Estimates, from a fitted model

# ML-estimated band gap [eV]; ML-estimated point of fusion [kelvin]; ML-estimated linear thermal expansivity [10⁻⁶/K]; ML-estimated enthalpy of formation [eV atom⁻¹]
Fe4HfLa4S4O8 is 1.63, 1869, 10.7, -2.6
Ca0.81Sn0.19S is 2.63, 1838, 15.2, -2.0
AlZnCsTe3 is 2.37, 1111, 24.0, -0.9
Rb2SeBr2.4I3.6 is 1.54, 691, 43.7, -0.9
P42/mnm AlBi2O6 is 1.82, 1435, 6.2, -1.6
Ba2SbAsS5 is 1.95, 1118, 16.3, -1.2
BaMg0.4Nb0.6O3 is 3.73, 2257, 9.6, -3.3
PbSe0.85S0.15 is 0.22, 1290, 20.0, -0.49